Estimates from a network trained on simulations (not calculations).

At the ML-r²SCAN+rVV10 with HSE06 band edges level, Br on Te's site in HgCd3Te4 [P-43m] (in the growth that favours it most) (remark: further charges may be stable) shows a ΔHf (EF = E_VBM + Eg/2) of 0.38 eV.

According to ML-r²SCAN+rVV10, amorphous Nb61Ti39 oxide (remark: a learned potential made the glass) has a Young's modulus of elasticity of 84 GPa.